Formula  Symmetry  Method  Elastic constant C$_{13}$ [GPa]
trigonal Ag$_2$Ni$_3$Mo  #164  ML-DFT (r2SCAN)  112